ML-r2SCAN+rVV10 predicts that VS₃ (P2₁/m) (absolute temperature 300 K) has a lattice thermal conductivity at a grain size of 100 nm of 5.2 W/(m·K).